Neural-network predictions for materials that may not exist (not simulated directly)

[ML-DFT-r2SCAN] K2Sr3Sm2O11 (R-3m): total (electronic + ionic) dielectric constant = 11.7